Surrogate-model predictions for known or invented materials (not first-principles results).

Within ML-r2SCAN, GdY2N3 [P-3m1, no. 164] (T = 300 K) is found to have a phonon thermal conductivity of the isotopically pure crystal of 12.1 W/(m K).
Within ML-r2SCAN+rVV10, the interface between Zr(0001) and CaF2(110) (fluorite structure) (remark: this method failed a lab check) is found to have a work of interfacial separation per unit area of 0.92 J m-2.
Within ML-r2SCAN+rVV10, CoSeBr [Pmmn, no. 59] is found to have a predicted bandgap energy of 0.00 eV.
Within ML-r2SCAN+U, Li3Ni2NbO6 (11-2) [C2/m, no. 12] is found to have an IP of 5.49 eV.
Within ML-HSE06, Ba8Te3Se3S7 [C2/m, no. 12] is found to have a predicted bandgap energy of 1.83 eV.
Within ML-r2SCAN, the (100) surface of Sc2FeRh5B2 [P4/mbm] is found to have an O adsorption energy (r2SCAN) of -2.02 eV.
Sr–N–H glass (53 at.% Sr, 22 at.% N and 25 at.% H, 2.378 g/cm3) was studied in ML-r2SCAN (remark: a learned potential made the glass), where its total dielectric constant (electronic + ionic) equals 14.2.
Within ML-HSE06, Be13C5N2 [P4/mmm, no. 123] is found to have a predicted bandgap energy of 2.03 eV.